About these data: all values are estimated by a machine-learned model of the named method and are neither calculated nor measured. Some random noise has been added.

We consider Cl on O's site next to Ta on In's site in bixbyite In2O3 (Ia-3), for which the ML-HSE06 pair binding energy (neutral defects, isolated defects minus complex) is about -1.2 eV.
Estimated work of adhesion (energy per area to part the interface into relaxed surfaces, leaving the impurity where the energy is lower) for a layer of Nb(110) on a substrate of Ta2B(101) with 11.5 atoms/nm² of zirconium sandwiched between them (remark: this method has passed no lab check, and failed one on pairs that react) (ML-r2SCAN+rVV10): 3.45 J/m².
In this work, the E_bind (energy cost of separating the pair) for neutral defects for Mnᵢ-In_{Ge} in quartz-type GeO₂ at the ML-HSE06 level is 5.67 eV.
Estimated impurity-modified work of separation for the interface between Ca(001) and ReB2(11-20) containing 9.8 atoms of oxygen per square nanometre (remark: this method has passed no lab check, and failed one on pairs that react) (ML-r2SCAN+rVV10): 0.7 J/m².
The value we adopt for the ML-HSE06 total complex binding energy (summed formation energies of the neutral constituents minus that of the neutral cluster) of a vacancy with two Mg and two Se on neighbouring lattice sites in diamond-cubic Ge (Fd-3m) is 6.42 eV.
For the pairing energy (neutral pair from neutral constituents, energy cost of separating the pair) of the Sc–Co complex (Sc_Si–Co_Si) in zincblende SiGe (ordered mixed crystal), ML-HSE06 yields about 0.7 eV.
Next is a cluster of one C and two Te substituted next to a vacancy in diamond cubic Si, where ML-HSE06 puts the total neutral-cluster binding energy at 6.5 eV.
Method: ML-r²SCAN; property: segregation energy (energy change on moving the dopant from inside the semiconductor to its most stable interface site); structure: the TiAl2 (relaxed from COD 1528043)/Si(100) interface with a single cobalt interstitial (remark: an idealized interface); value: -1.7 eV.
With the ML-HSE06 functional, the pair binding energy (positive = bound) for neutral pair from neutral constituents for the B_i-H_i complex in zinc-blende Si0.5Ge0.5 (modeled as an ordered alloy) works out to about 2.6 eV.
With ML-r2SCAN+rVV10, the work of separation (relaxed, with the impurity staying on whichever surface gives the lower energy) for the Re(0001)/Pb-terminated PbTiO3(100) boundary decorated with oxygen at 8.4 atoms per nm² (remark: this method failed a lab check: a work of adhesion's change between two substrates) is 0.4 J/m².
The ML-HSE06 result for the interstitial binding energy (relative to the existing neutral cluster and a distant neutral interstitial, positive if bound) of the complex formed when the iron interstitial joins the vacancy-dopant cluster InV in diamond cubic Si is 2.09 eV.
Note that the ML-HSE06 binding energy E_b (isolated defects minus complex) for neutral defects for a nearest-neighbor C_i–Zn_i pair in zinc-blende Si0.5Ge0.5 (F-43m, an ordered alloy) is 1.7 eV.
If ML-HSE06 is used for the dopant-decorated vacancy PSV in Si-I (remark: all defects neutral), the resulting total cluster binding energy is about 5.0 eV.
For an interface between SrSi and Si(110) containing selenium on a host lattice site (remark: an idealized interface), we find the ML-r²SCAN segregation energy (minimum dopant energy over interface sites minus its energy within the semiconductor) to be about -2.9 eV.
Note on Pd(001) on polar orthorhombic hafnia-structured ZrO2(110) with 3/4 ML of fluorine where the two meet (remark: not checked against measurements): work of separation with ML-r²SCAN is 1.4 J/m².
With the ML-HSE06 functional, the binding energy (positive if they attract) (between neutral defects) for interstitial Au next to interstitial C in cubic BAs (F-43m) works out to 1.70 eV.
